magnesium germanide (Mg₂Ge) in Fm3̄m, no. 225, (111) slab
functional: an ML model of the study of adsorption in HSE06 (starting from r²SCAN+rVV10's structures)
E_ad of O using HSE06: 0.41 eV

Ge₆₁Se₂₉S₁₀ glass
functional: ML-r²SCAN+rVV10
remark: a learned potential made the glass
ΔE_f: -0.04 eV/atom

ordered In₀.₂₅Al₀.₇₅P in P4̄3m, no. 215, point defect Mg(Al)
functional: an ML model of the study of a defect (r²SCAN, against HSE06's band edges)
remark: further charges may be stable
energy of formation of the defect with the Fermi energy at the gap centre, in the growth limit that favours it: 0.49 eV

CaH₆C₄O₆ in P2₁/c, no. 14
functional: ML-r²SCAN+rVV10
elastic shear modulus: 18.5 GPa

Tb3CuCdS7 in P63, Tb on Cd's site
functional: ML-r²SCAN with HSE06 band edges
remark: further charges may be stable; 4f levels left out
(0/1-) charge transition level above the VBM: 1.63 eV

Co(0001) on B-ended TiB2(0001) (aluminium diboride structure)
functional: ML-r²SCAN+rVV10
remark: this method failed a lab check
interface separation energy: 5.01 J/m²

intermetallic Zr₆Co₂₃ in Fm3̄m, no. 225
functional: ML-r2SCAN meta-GGA
unscreened plasma frequency: 2.46 eV

Td-MoTe₂/ML antimony telluride
functional: ML-r²SCAN+rVV10 with HSE06 band edges
remark: this method failed a lab check
barrier height Φ_Bn: 0.32 eV

NaTlO₂(101̄4) [R3̄m]/Cu₂CdSiS₄(110) [Pmn2₁] interface
functional: ML-r²SCAN+rVV10 with HSE06 band edges
valence band offset ΔE_v (positive if lower in Cu₂CdSiS₄): -1.33 eV

Ag₂CdSiTe₄ in I4̄, no. 82
functional: ML-DD-RSH-CAM with spin-orbit coupling
estimated E_g: 1.55 eV

Ba0.5Ca0.5TiO3/NaSbO3 on SrZr0.75Hf0.25O3(001)
functional: an ML model of a dielectric-dependent hybrid + spin-orbit coupling
remark: this method failed a lab check
valence band offset ΔE_v (positive if lower in NaSbO₃): 0.68 eV

Ag8Ga7BSe8S8 in P1, (100) surface
functional: ML-r²SCAN+rVV10
surface energy γ: 0.54 J/m²

Ga₂O₃-doped ZnO glass (12.4 mol% Ga₂O₃)
functional: ML-r²SCAN+rVV10
remark: a learned potential made the glass
ΔE_f: -1.65 eV/atom

indium oxide (In₂O₃) in Ia3̄, no. 206, point defect Y(In)
functional: an ML model of the study of a defect (r²SCAN, against HSE06's band edges)
remark: further charges may be stable
energy of formation of the defect with the Fermi energy at the gap centre, in the growth limit that favours it: 0.27 eV

tantalum disilicide on top of β-Ga₂O₃(100)
functional: ML-r²SCAN with HSE06 band edges
remark: this method failed a lab check
barrier height Φ_Bn: 0.38 eV

Rh in Fm-3m, dilute Mn solute
functional: ML-r2SCAN meta-GGA
heat of solution with respect to the pure elemental solute: -0.84 eV

AlGaP (Al fraction 0.9375)/GaAsP (P fraction 0.8125), pseudomorphic on InP(001)
functional: ML-HSE06 + spin-orbit coupling
remark: this method failed a lab check
valence band offset ΔE_v (positive if lower in GaAs₀.₁₈₇₅P₀.₈₁₂₅): -0.57 eV

P6/mmm NdGa2(0001) on Cmcm CrB(010)
functional: ML-r²SCAN+rVV10
remark: this method failed a lab check
work of separation per unit area: 3.85 J/m²

Mn₁₂Cd₅NiSe₆S₁₂ in Cm, no. 8
functional: ML-HSEsol
estimated E_g: 1.88 eV

intermetallic Ti₃Al₄ZnCo₄ in P31m, no. 157
functional: ML-r2SCAN meta-GGA
formation enthalpy: -0.38 eV/atom

(100)-oriented V₆SiBi surface in Pm3̄, no. 200
functional: ML-r2SCAN meta-GGA
hydrogen adsorption energy calculated with the r²SCAN functional: -1.11 eV

aluminum cobalt iron oxide (Al₂CoFeO₆) in R3̄, no. 148, (101̄4) slab, from the bulk band edges
functional: ML-r²SCAN+U
VBM depth below vacuum: 7.45 eV

amorphous Sn47Zr35Co18 oxide
functional: ML-r²SCAN+rVV10
remark: a learned potential made the glass
mass density ρ_m: 6.03 g/cm³

Te₂Bi in Fd3̄m, no. 227
functional: ML-r2SCAN meta-GGA
electron-phonon resistivity at 300 K: 72 μΩ cm

TiO₂-SiO₂-Y₂O₃ glass (molar ratio 49.7:42.2:8.1)
functional: ML-r²SCAN+rVV10
remark: a learned potential made the glass
Young's modulus of elasticity: 92 GPa

Ta₉TiMn₂₁Al₄Fe₄ in I4mm, no. 107
functional: ML-r2SCAN meta-GGA
estimated E_g: 0.00 eV

intermetallic ScZnIn₂ in P4/mmm, no. 123
functional: ML-r2SCAN meta-GGA
remark: without LO-TO splitting
highest-frequency Γ mode without LO–TO splitting: 210 cm^-1

iridium oxide (100) [P4₂/mnm] on CuBS₂(101) [I4̄2d]
functional: ML-r²SCAN+rVV10
remark: this method failed a lab check
work of separation per unit area: 1.49 J/m²

strontium silver boride (Sr₃Ag₄B₄) in Immm, no. 71, neutral point defect V(Sr), Sr-rich conditions
functional: ML-r2SCAN meta-GGA
defect formation enthalpy ΔH_f: 2.44 eV

gallium manganese selenide (Ga₄MnSe₇) in Cm, no. 8
functional: ML-r2SCAN meta-GGA
remark: without LO-TO splitting
highest-frequency Γ mode without LO–TO splitting: 284 cm^-1

Se₆₆Sb₂₁Nb₁₃ glass
functional: ML-r²SCAN+rVV10
remark: a learned potential made the glass
mass density ρ_m: 4.99 g/cm³

germanium covered by a-La₀.₉P₀.₁O₁.₆
functional: ML-r²SCAN with hybrid band edges
remark: a learned potential made the glass; this method failed a lab check
ΔE_c (barrier for electrons): 3.00 eV